{"formula": "crystalline W3TiN4 on amorphous HfSiO4", "xc": "ML-DFT (r2SCAN)", "remark": "a learned potential made the glass; this method failed a lab check", "effective metal work function [eV]": 5.0}
{"formula": "SrGe0.75Hf0.25O3/BiGa0.5Al0.5O3 heterojunction, pseudomorphic on Ca0.5Pb0.5Zr0.5Ge0.5O3(001)", "xc": "an ML model of a dielectric-dependent hybrid + SOC", "remark": "this method failed a lab check", "conduction band offset (second layer relative to the first layer) [eV]": -0.6}
{"formula": "CuSeCN", "sg": "P63mc", "case": "Cl on Se's site", "xc": "ML-hybrid DFT (HSE06)", "remark": "further charges may be stable", "charge-state transition level (0/1-) referenced to the VBM [eV]": 0.8}
{"formula": "monoclinic Se3BiP", "sg": "P21/c", "xc": "ML-r2SCAN+rVV10", "me* [mₑ]": 0.5}